The numbers that follow are not calculations or measurements: all are machine-learned estimates of what the specified method would give. Some random noise has been added.

Turning to Nb at an interstitial site placed at the Ir2Si-on-Ge(111) interface (remark: an idealized interface), the ML-estimated r2SCAN segregation energy (final minus initial energy as the dopant leaves the semiconductor interior for the best interface site) amounts to -3.3 eV.
ML-estimated r2SCAN predicts the dopant segregation energy for the O interstitial at the Ge(111) face beneath a layer of ZrGe (remark: an idealized interface) to be about -1.6 eV.
In ML-estimated r2SCAN, the segregation energy (final minus initial energy as the dopant leaves the semiconductor interior for the best interface site) associated with S on the Si sublattice at the Yb/Si(111) interface (remark: an idealized interface) is -1.83 eV.
This section concerns PdGe on Si(001) with S at a site normally held by Si at the interface (remark: an idealized interface), whose dopant segregation energy (best interface site relative to the semiconductor interior, negative if the interface is preferred) in ML-estimated r2SCAN is -2.0 eV.
Based on ML-estimated r2SCAN, the minimum segregation energy (interface minus semiconductor interior, at the most favourable site) for As at a site normally held by Ge at the boundary between Ge(111) and a film of Lu3Si5 (remark: an idealized interface) is estimated at about -1.3 eV.
The ML-estimated r2SCAN result for the solute segregation energy (energy with the dopant at its preferred interface site less that with it in the semiconductor) of In substituting for Si sitting between the Mo3Ge film and the Si(111) surface (remark: an idealized interface) is -1.7 eV.
Within the ML-estimated r2SCAN approximation, the segregation energy per dopant atom for the Mn_i defect at the interface that Si(110) forms with Sc3RuC4 (remark: an idealized interface) takes the value -2.01 eV.
With ML-estimated r2SCAN, the interfacial segregation energy for the PtAl2 (relaxed from COD 9009032)/Si(110) interface with As substituting for Si (remark: an idealized interface) is -1.02 eV.
The ML-estimated r2SCAN number for the solute segregation energy (energy with the dopant at its preferred interface site less that with it in the semiconductor) of one Li atom in an interstitial position at the buried interface of LaPt2 (relaxed from COD 1523578)-covered Ge(111) (remark: an idealized interface) is -0.8 eV.
As for Ga at a site normally held by Si at an interface site in the Pd (fcc)/Si(001) stack (remark: an idealized interface), the dopant segregation energy (positive if the dopant prefers the semiconductor interior to every interface site) with ML-estimated r2SCAN comes out at -1.0 eV.
